A fitted model's guesses.

When amorphous Al60Mo23Si17 oxide is calculated with ML-DFT-r2SCAN (remark: a learned potential made the glass), the dielectric constant κ (static) is 8.4.
We ran an ML model of a dielectric-dependent hybrid + SOC on La0.5Bi0.5ScO3/SrTiO3 on PrScO3(001) (remark: this method failed a lab check) and found that its electron barrier from La0.5Bi0.5ScO3 into SrTiO3 is -0.92 eV.
When tetragonal Zr8C2O (space group P4212, no. 90) is calculated with ML-DFT-r2SCAN, the ħω_p is 1.80 eV.
When R-3m RbTbSe2(10-14) with a Pnma GeS(100) overlayer is calculated with ML-r2SCAN+rVV10 (remark: this method failed a lab check), the work of interfacial separation is 0.42 J m-2.
We ran ML-r2SCAN and r2SCAN+rVV10 on orthorhombic Si(HZrO3)(ZrO3) (space group Cmc21, no. 36) and found that its static ε_r is 13.0.
We ran ML-r2SCAN+rVV10 on amorphous Cu83B17 oxynitride with 50% N (remark: a learned potential made the glass) and found that its elastic modulus (E) is 71 GPa.
When Ir(111) on Sr2TiO4(001) (K2NiF4 structure) is calculated with ML-r2SCAN+rVV10 with HSE06 band edges, the electron injection barrier is 1.28 eV.
We ran an ML model of a dielectric-dependent hybrid + SOC on the junction between Bi0.5La0.5YO3 and SrHfO3 grown on SrZrO3(001) (remark: this method failed a lab check) and found that its hole barrier from La0.5Bi0.5YO3 into SrHfO3 is 1.23 eV.
We ran ML-r2SCAN+rVV10 with HSE06 band edges on Co(0001) on NaTaO3(010) (orthorhombic perovskite structure) and found that its electron injection barrier is 0.40 eV.
When the junction between InP0.1875As0.8125 and InSb0.25As0.75 grown on InAs0.5P0.5(001) is calculated with ML-HSE06 + SOC (remark: this method failed a lab check), the hole barrier from InAs0.8125P0.1875 into InAs0.75Sb0.25 is -0.42 eV.
We ran ML-DFT-r2SCAN on Ga3Si9Pd6Pt2 (space group Pmma) and found that its α_V/3 at 300 K is 9.8 ×10⁻⁶ K⁻¹.
We ran ML-DFT-r2SCAN on LaY2Au2Zn2Si4 (space group Immm) and found that its compression modulus is 103 GPa.
We ran ML-DFT-r2SCAN on cubic sodium neodymium neptunium oxide (Na2NdNpO6) (space group Fm-3m, no. 225) and found that its effective mass of holes is 2.24 m_0.
We ran ML-DFT-r2SCAN on cubic Sr-Sc compound Sr6Sc23 (space group Fm-3m, no. 225) and found that its estimated energy gap is 0.00 eV.
When the 1L-MoSSe (S side down)/Ti(11-20) interface is calculated with ML-r2SCAN+rVV10 with HSE06 band edges (remark: this method failed a lab check), the electron injection barrier is 1.09 eV.
When Sr0.5Pb0.5Sn0.75Ti0.25O3/AgSbO3 on GdScO3(001) is calculated with an ML model of a dielectric-dependent hybrid + SOC (remark: this method failed a lab check), the hole barrier from Sr0.5Pb0.5Sn0.75Ti0.25O3 into AgSbO3 is 0.08 eV.